CdIn$_{2}$GeAs$_{4}$ in #121 by ML-r2SCAN+rVV10 (remark: without LO-TO splitting) -> highest zone-center phonon 261 cm-1
Pd3Sn on 3C-SiC(001) by ML-DFT-r2SCAN -> interface energy 1.1 J/m²
Mg$_{4}$As$_{6}$ON$_{12}$(110) slab in #217, from the bulk band edges by ML-DFT-HSE06 -> ionization potential 7.3 eV
Ti$_{2}$O(OH)$_{2}$ in #166 by ML-HSE06+D3 -> formation energy -2.2 eV/atom
amorphous Ge14Se61Te25 by ML-r2SCAN+rVV10 (remark: a learned potential made the glass) -> formation energy 0.0 eV/atom
sodium gadolinium titanium oxide (NaGdTi₂O₆) in Pmn2₁, Ti diffusion via vacancies, ion charge: 3, path: the easiest by ML-r2SCAN on a learned potential's paths -> migration barrier 2.5 eV
Tl$_{3}$Mo$_{4}$O$_{16}$F in #2, F on the O site by ML-r2SCAN with HSE06 band edges (remark: further charges may be stable) -> transition level above valence band (+1/0) 2.9 eV
Cmcm TiSi$_{2}$(010) on an I$\bar{4}$2d CuPN$_{2}$(100) substrate by ML-r2SCAN+rVV10 with HSE06 band edges (remark: this method failed a lab check) -> electron barrier 2.0 eV